Learned estimates of DFT results for possibly hypothetical materials (not first-principles results):

Pb4BiO4(SbO4) in P-1 | ML-r²SCAN+rVV10 | C66 21 GPa
ThGa4C4 in I4/m | ML-DFT (r2SCAN) | C66 101 GPa
Li2GaAlTe4 in I-42m | ML-r²SCAN+rVV10 | C66 21 GPa
LaY7V8O32 in I-4 | ML-DFT (r2SCAN) | C66 50 GPa
La3AsS2 in Immm | ML-r²SCAN+rVV10 | C66 27 GPa
Mg5Sc4Al2Tc3 in Imm2 | ML-DFT (r2SCAN) | C66 47 GPa
Ca2Se3O8 in C2/c | ML-DFT (r2SCAN) | C66 15 GPa
SrY4Pd5 in P4mm | ML-DFT (r2SCAN) | C66 31 GPa